Crystal	Symmetry	Functional	Remark	Highest optical phonon frequency at Γ [cm^-1]
monoclinic MoO6TaZn2	P21/m	ML-r2SCAN+U	without LO-TO splitting	819